Output of a DFT surrogate for known or invented materials

Ca2TiSnSi2O10 [P-1, #2], Li on the Sn site; ML-r²SCAN with HSE06 band edges (remark: further charges may be stable); acceptor level (-1/0) above Ev: 1.49 eV
BaSrZrPtO6 [P-1, #2]; ML-DFT (r2SCAN); heat of formation: -2.68 eV/atom
MgB5C2N3 [Cmcm, #63], neutral N-site vacancy, N-rich conditions; ML-DFT (r2SCAN); E_form: 6.87 eV
Ba5Nb4O15 [P-3m1]; ML-r²SCANh; ε(0): 58.6
Cs2SiZn [I41/a, #88]; ML-hybrid DFT (HSE06); predicted band-gap energy: 0.94 eV
YGa0.75Lu0.25O3/SrSnO3 heterojunction grown on LSAT(001); an ML model of a dielectric-dependent hybrid with spin–orbit coupling (remark: this method failed a lab check); CBO (SrSnO3 − YGa0.75Lu0.25O3): -2.36 eV
WZn3 [I4/mmm, #139], neutral W-site vacancy, W-rich conditions; ML-DFT (r2SCAN); E_form: 0.95 eV
Li2Ni23O24 [P2/m], (001) surface, from the bulk band edges; ML-hybrid DFT (HSE06); VBM depth below vacuum: 5.42 eV
YCd7 [Fm-3m, #225], (331) surface; ML-DFT (r2SCAN); surface energy σ: 0.76 J/m^2
Er3SiS2 [P-3m1, #164], (0001) surface; ML-RPBE; energy of nitrogen adsorption with the revised Perdew–Burke–Ernzerhof (RPBE) functional: -1.29 eV
Sr3Zn3In2Re5Pt [Cmcm]; ML-DFT (r2SCAN); heat of formation: -0.17 eV/atom
CaBi2 on top of CdTe(001); ML-r²SCAN with HSE06 band edges (remark: this method failed a lab check); electron Schottky barrier: -0.06 eV
LaSi [Cmcm, #63]; ML-DFT (r2SCAN); bulk resistivity at room temperature: 51 micro-ohm cm
NiPd2Pt [P4/mmm, #123]; ML-DFT (r2SCAN); K0: 203 GPa
Sb2S3(100) with a NiAl(110) overlayer; ML-r²SCAN+rVV10 with HSE06 band edges (remark: this method failed a lab check); electron Schottky barrier: 0.64 eV
InWN3 [Pnma]; ML-DFT (r2SCAN) (remark: without LO-TO splitting); top zone-centre optical mode: 1069 1/cm